Compound & Method & Electron Schottky barrier [eV] \\
\hline
calcium(001) coating on rutile-structured silica(100) & ML-r2SCAN+rVV10 with HSE06 band edges & 1.64 \\
ruthenium aluminide (110) coating on lanthanum gallate (100) & ML-r2SCAN+rVV10 with HSE06 band edges & 1.93 \\
thallium(0001) coating on gallium nitride (10−10) & ML-r2SCAN+rVV10 with HSE06 band edges & 1.26 \\
La(111) on In2O3(11−20) (corundum structure) & ML-r2SCAN+rVV10 with HSE06 band edges & -0.74 \\
chromium(110) coating on calcium tungstate (001) & ML-r2SCAN+rVV10 with HSE06 band edges & 1.14 \\
platinum(001) coating on lanthanum phosphate (001) & ML-r2SCAN+rVV10 with HSE06 band edges & 4.17 \\
CuZn(110) coating on yttrium tantalate (010) & ML-r2SCAN+rVV10 with HSE06 band edges & 1.19 \\
iron(110) coating on β-gallia-structured gallium oxide (100) & ML-r2SCAN+rVV10 with HSE06 band edges & 0.34 \\
Cu(001) on InTaO4(010) (wolframite structure) & ML-r2SCAN+rVV10 with HSE06 band edges & 1.85 \\
platinum(001) coating on strontium fluoride (110) & ML-r2SCAN+rVV10 with HSE06 band edges & 4.99 \\
thallium(0001) coating on magnesium fluoride (101) & ML-r2SCAN+rVV10 with HSE06 band edges & 2.35 \\
titanium(0001) coating on lithium chloride (001) & ML-r2SCAN+rVV10 with HSE06 band edges & 2.53 \\
platinum(111) coating on indium tantalate (010) & ML-r2SCAN+rVV10 with HSE06 band edges & 2.37 \\
lead(001) coating on gallium phosphate (01−12) & ML-r2SCAN+rVV10 with HSE06 band edges & 2.33 \\
W(110) on Ta2O5(111) (B-type pentoxide structure) & ML-r2SCAN+rVV10 with HSE06 band edges & 0.89 \\
magnesium(0001) coating on sodium chloride (001) & ML-r2SCAN+rVV10 with HSE06 band edges & 2.61 \\
palladium(111) coating on polar orthorhombic hafnia-structured hafnium oxide (210) & ML-r2SCAN+rVV10 with HSE06 band edges & 3.38 \\
Al3Sc(111) on LiCl(110) (rock salt structure) & ML-r2SCAN+rVV10 with HSE06 band edges & 3.56 \\
ruthenium(0001) coating on potassium bromide (110) & ML-r2SCAN+rVV10 with HSE06 band edges & 2.08 \\
ruthenium aluminide (110) coating on Al2SiO5(001) & ML-r2SCAN+rVV10 with HSE06 band edges & 3.54 \\
lead(111) coating on sodium tantalate (120) & ML-r2SCAN+rVV10 with HSE06 band edges & -0.06 \\
gallium(010) coating on lead fluoride (111) & ML-r2SCAN+rVV10 with HSE06 band edges & 2.12 \\
molybdenum(110) coating on zinc oxide (11−20) & ML-r2SCAN+rVV10 with HSE06 band edges & -0.22 \\
titanium(0001) coating on lithium oxide (111) & ML-r2SCAN+rVV10 with HSE06 band edges & 3.52 \\